Machine-learning estimates, not calculations

| crystal | space group | system | method | result |
|---|---|---|---|---|
| diamond cubic Si | Fd-3m | nitrogen–palladium complex (N_i–Pd_Si) | ML-predicted DFT-HSE06 | pairing energy (Pd_Si⁰ + N_i⁺ -> (Pd_Si–N_i)⁺, positive if bound) 1.28 eV |
| cubic O3Y2 | Ia-3 | sodium–potassium complex (Na_i–K_i) | estimated DFT-HSE06 | pairing energy (K_i⁺ + Na_i⁺ -> (K_i–Na_i)²⁺, positive if bound) -0.18 eV |
| hexagonal GaN | - | copper–strontium complex (Cu_i–Sr_Ga) | estimated DFT-HSE06 | pairing energy (neutral defects, positive if bound) 3.41 eV |
| hexagonal La2O3 | P-3m1 | Cl on O's site next to In on La's site | ML-estimated DFT-HSE06 | pairing energy (neutral defects, positive if bound) 1.02 eV |
| N2OSi2 | Cmc21 | carbon–sodium complex (C_i–Na_Si) | ML-estimated DFT-HSE06 | pairing energy (Na_Si³⁻ + C_i⁰ -> (Na_Si–C_i)³⁻, positive if bound) 0.96 eV |
| corundum (Al2O3) | - | iron–carbon complex (Fe_Al–C_Al) | surrogate DFT-HSE06 | pairing energy (neutral defects, positive if bound) 1.79 eV |
| alpha-quartz O2Si | - | nitrogen–beryllium complex (N_i–Be_Si) | ML-DFT-HSE06 | pairing energy (E_F at the CBM, positive if bound) -1.57 eV |
| tetragonal O3SrTi | I4/mcm | lanthanum–arsenic complex (La_Sr–As_Ti) | ML-predicted DFT-HSE06 | pairing energy (neutral defects, positive if bound) 0.58 eV |
| quartz-type GeO2 | - | magnesium–boron complex (Mg_Ge–B_Ge) | ML-DFT-HSE06 | pairing energy (B_Ge⁻ + Mg_Ge²⁻ -> (B_Ge–Mg_Ge)³⁻, positive if bound) -1.24 eV |
| monoclinic Ga2O3 | - | copper–chlorine complex (Cu_i–Cl_i) | surrogate DFT-HSE06 | pairing energy (Cl_i⁰ + Cu_i⁺ -> (Cl_i–Cu_i)⁺, positive if bound) 0.43 eV |
| cubic diamond (C) | - | silicon–antimony complex (Si_C–Sb_C) | surrogate DFT-HSE06 | pairing energy (Sb_C⁺ + Si_C⁰ + 2 e⁻ -> (Sb_C–Si_C)⁻, positive if bound) -2.01 eV |
| zinc-blende SZn | - | beryllium–silver complex (Be_Zn–Ag_Zn) | ML-predicted DFT-HSE06 | pairing energy (Ag_Zn⁰ + Be_Zn⁰ -> (Ag_Zn–Be_Zn)⁰, positive if bound) 0.26 eV |
| GaInO4Zn | P2/m | fluorine–beryllium complex (F_O–Be_In), an ordered alloy | estimated DFT-HSE06 | pairing energy (Be_In⁻ + F_O⁺ -> (Be_In–F_O)⁰, positive if bound) 0.85 eV |
| anatase O2Ti | I41/amd | chlorine–niobium complex (Cl_i–Nb_Ti) | surrogate DFT-HSE06 | pairing energy (neutral defects, positive if bound) 0.53 eV |
| B1 MgO | - | cobalt–titanium complex (Co_i–Ti_Mg) | ML-predicted DFT-HSE06 | pairing energy (neutral defects, positive if bound) 0.61 eV |
| diamond-cubic Ge | - | zinc–carbon complex (Zn_Ge–C_Ge) | surrogate DFT-HSE06 | pairing energy (neutral defects, positive if bound) 0.4 eV |
| bixbyite O3Sc2 | - | copper–carbon complex (Cu_i–C_Sc) | ML-predicted DFT-HSE06 | pairing energy (C_Sc³⁻ + Cu_i⁺ -> (C_Sc–Cu_i)²⁻, positive if bound) 3.1 eV |
| HfO4Zr | Pc | oxygen–yttrium complex (O_i–Y_Zr), an ordered alloy | surrogate DFT-HSE06 | pairing energy (Y_Zr⁻ + O_i²⁺ -> (Y_Zr–O_i)⁺, positive if bound) 0.69 eV |
| rutile SnO2 | P42/mnm | Y on Sn's site next to interstitial Co | ML-estimated DFT-HSE06 | pairing energy (Y_Sn⁻ + Co_i⁺ -> (Y_Sn–Co_i)⁰, positive if bound) 0.79 eV |
| monoclinic O2Zr | P21/c | iron–calcium complex (Fe_Zr–Ca_Zr) | surrogate DFT-HSE06 | pairing energy (Ca_Zr²⁻ + Fe_Zr⁰ -> (Ca_Zr–Fe_Zr)²⁻, positive if bound) 0.39 eV |
| m-HfO2 | - | indium–silver complex (In_Hf–Ag_Hf) | estimated DFT-HSE06 | pairing energy (E_F at the CBM, positive if bound) -0.47 eV |
| 2H-MoS2 | P63/mmc | copper–strontium complex (Cu_i–Sr_Mo) | ML-predicted DFT-HSE06 | pairing energy (Sr_Mo⁰ + Cu_i⁺ -> (Sr_Mo–Cu_i)⁺, positive if bound) 0.53 eV |
| zincite (OZn) | - | titanium–fluorine complex (Ti_Zn–F_O) | estimated DFT-HSE06 | pairing energy (neutral defects, positive if bound) -0.71 eV |
| bixbyite In2O3 | Ia-3 | Al on In's site next to interstitial H | ML-estimated DFT-HSE06 | pairing energy (neutral defects, positive if bound) 0.23 eV |